Values estimated by a neural network (not first-principles results).

We ran ML-r2SCAN+rVV10 on orthorhombic perovskite-type NaTaO3(010) with a Na(110) overlayer (remark: this method failed a lab check) and found that its work of separation is 0.58 J/m².
When TiN(001) on O-ended PdCoO2(0001) (delafossite structure) is calculated with ML-r2SCAN+rVV10 (remark: this method failed a lab check), the work of separation is 2.94 J/m².
When TaN(10−10) (tungsten carbide type) with a Pd(001) overlayer is calculated with ML-r2SCAN+rVV10 (remark: this method failed a lab check), the work of separation is 2.65 J/m².
When wolframite-type InTaO4(−111) with a Sn(100) overlayer is calculated with ML-r2SCAN+rVV10 (remark: this method failed a lab check), the work of separation is 0.64 J/m².
We ran ML-r2SCAN+rVV10 on baryte-type BaSO4(001) with a Ti(0001) overlayer (remark: this method failed a lab check) and found that its work of separation is 1.08 J/m².
When Cd(0001) on KCl(110) (rock salt structure) is calculated with ML-r2SCAN+rVV10 (remark: this method failed a lab check), the work of separation is 0.30 J/m².
When MnP-type NiGe(011) with a Sb(0001) overlayer is calculated with ML-r2SCAN+rVV10 (remark: this method failed a lab check), the work of separation is 0.85 J/m².
We ran ML-r2SCAN+rVV10 on ζ-Fe2N-type W2C(111) with an Al3Sc(111) overlayer (remark: this method failed a lab check) and found that its work of separation is 3.12 J/m².